Output of a DFT surrogate for materials that may not exist (not first-principles results):

Task: estimate the ML-r2SCAN+rVV10 result for rhombohedral Ga2O3(01-12) grown on hexagonal LaSeF(10-10) (remark: this method failed a lab check).
Answer: ideal work of separation 0.88 J/m²

Task: estimate the ML-r²SCAN result for the (111) surface of LiClO2F2 (Cmcm) (from the bulk band edges).
Answer: ionisation energy 8.23 eV

Task: estimate the ML-r²SCAN result for a neutral vacant vanadium site in tetragonal V4PdRu7 (P4/nmm) (μ_V at the V-rich limit).
Answer: formation enthalpy 2.64 eV

Q: What does ML-r2SCAN+rVV10 with HSE06 band edges give for the Sr-terminated SrHfO3(101) (orthorhombic perovskite structure)/CuPd(110) interface?
A: The Φ_Bn is 3.06 eV.